an ML model of a dielectric-dependent hybrid + SOC predicts that SrHf₀.₇₅Zr₀.₂₅O₃/KNb₀.₇₅Ta₀.₂₅O₃, pseudomorphic on SrTiO₃(001) (remark: this method failed a lab check) has a hole barrier from the first layer into the second of -0.23 eV.
an ML model of a dielectric-dependent hybrid + SOC gives β-Al₀.₇₅In₀.₅Ga₀.₇₅O₃/β-In₀.₅Al₁.₅O₃, pseudomorphic on β-Al₀.₇₅In₀.₂₅GaO₃(−201) (remark: this method failed a lab check) a hole barrier from the first layer into the second of 0.36 eV.